{"compound": "rhombohedral BaY3(BO3)4", "space_group": "R32, no. 155", "method": "ML-DFT-r2SCAN", "plasma frequency [eV]": 0.6}
{"compound": "monoclinic LiNd2S3", "space_group": "C2/m, no. 12", "method": "ML-DFT-r2SCAN", "plasma energy in r2SCAN [eV]": 3.4}
{"compound": "cubic TiSn2W", "space_group": "Fm-3m, no. 225", "method": "ML-DFT-r2SCAN", "plasma frequency [eV]": 4.4}
{"compound": "Zr4Pd3Se8", "space_group": "P-4m2", "method": "ML-r2SCAN+rVV10", "plasma frequency [eV]": 1.3}
{"compound": "RuPd4", "space_group": "I4/m", "method": "ML-DFT-r2SCAN", "plasma frequency [eV]": 4.0}
{"compound": "monoclinic Sc4Cu32As13", "space_group": "C2/m, no. 12", "method": "ML-DFT-r2SCAN", "plasma frequency [eV]": 2.7}
{"compound": "trigonal Dy4Nb4BPb", "space_group": "P3m1, no. 156", "method": "ML-DFT-r2SCAN", "plasma energy in r2SCAN [eV]": 2.5}
{"compound": "tetragonal La3Y5Pd4", "space_group": "P4/mmm, no. 123", "method": "ML-DFT-r2SCAN", "plasma frequency [eV]": 3.0}
{"compound": "tetragonal TbRh2GeBi", "space_group": "P4/nmm, no. 129", "method": "ML-DFT-r2SCAN", "plasma frequency [eV]": 3.7}
{"compound": "tetragonal Sr20Zn7Bi20Rh", "space_group": "P4/mmm, no. 123", "method": "ML-r2SCAN+rVV10", "plasma frequency [eV]": 1.7}
{"compound": "tetragonal MnIrPtGa", "space_group": "I-4m2, no. 119", "method": "ML-DFT-r2SCAN", "plasma frequency [eV]": 3.3}
{"compound": "Ti3NbFe8", "space_group": "R3m", "method": "ML-DFT-r2SCAN", "plasma frequency [eV]": 3.4}
{"compound": "orthorhombic Ba2Y3PtIBr2", "space_group": "C222, no. 21", "method": "ML-DFT-r2SCAN", "plasma frequency [eV]": 1.9}
{"compound": "monoclinic Y4AuSe2S", "space_group": "P2/m, no. 10", "method": "ML-DFT-r2SCAN", "plasma frequency [eV]": 3.0}
{"compound": "hexagonal LaNi4Zn6", "space_group": "P-6m2, no. 187", "method": "ML-DFT-r2SCAN", "plasma frequency [eV]": 4.3}
{"compound": "hexagonal Sm2Zn17", "space_group": "P63/mmc, no. 194", "method": "ML-DFT-r2SCAN", "plasma frequency [eV]": 4.0}
{"compound": "orthorhombic LaCo2Ni3", "space_group": "Pmma, no. 51", "method": "ML-DFT-r2SCAN", "plasma frequency [eV]": 3.1}
{"compound": "orthorhombic BaAg2SnTe4", "space_group": "I222, no. 23", "method": "ML-r2SCAN+rVV10", "plasma frequency [eV]": 0.5}
{"compound": "tetragonal Co2Ni3In", "space_group": "P4mm, no. 99", "method": "ML-DFT-r2SCAN", "plasma frequency [eV]": 5.5}
{"compound": "monoclinic Pd6AuTi2", "space_group": "C2/m, no. 12", "method": "ML-DFT-r2SCAN", "plasma frequency [eV]": 3.3}
{"compound": "cubic Nb6RhAu", "space_group": "Pm-3, no. 200", "method": "ML-DFT-r2SCAN", "plasma frequency [eV]": 3.1}
{"compound": "monoclinic BaMg11Zn", "space_group": "C2, no. 5", "method": "ML-DFT-r2SCAN", "plasma frequency [eV]": 3.8}
{"compound": "orthorhombic BaAu3Al2", "space_group": "Cmcm, no. 63", "method": "ML-DFT-r2SCAN", "plasma frequency [eV]": 3.5}
{"compound": "Mg2Sc18Ti2Zn3In15", "space_group": "Cmmm", "method": "ML-DFT-r2SCAN", "plasma frequency [eV]": 1.7}
{"compound": "hexagonal Hf2NiP2", "space_group": "P63/mmc, no. 194", "method": "ML-DFT-r2SCAN", "plasma frequency [eV]": 2.5}
{"compound": "Sr7Ag3", "space_group": "P63mc", "method": "ML-DFT-r2SCAN", "plasma frequency [eV]": 1.8}
{"compound": "monoclinic TaBi2Se", "space_group": "C2/m, no. 12", "method": "ML-r2SCAN+rVV10", "plasma frequency [eV]": 4.2}
{"compound": "orthorhombic Mn3SnN", "space_group": "Cmcm, no. 63", "method": "ML-DFT-r2SCAN", "plasma frequency [eV]": 2.5}
{"compound": "monoclinic Ba6CuN2", "space_group": "C2/m, no. 12", "method": "ML-r2SCAN+rVV10", "plasma frequency [eV]": 1.6}
{"compound": "hexagonal Sc2BiO", "space_group": "P63/mmc, no. 194", "method": "ML-r2SCAN+rVV10", "plasma frequency [eV]": 4.3}
{"compound": "tetragonal Sr2Au4In2Al", "space_group": "I4/mmm, no. 139", "method": "ML-DFT-r2SCAN", "plasma frequency [eV]": 5.7}
{"compound": "tetragonal CaScAg2", "space_group": "P4/mmm, no. 123", "method": "ML-DFT-r2SCAN", "plasma frequency [eV]": 5.0}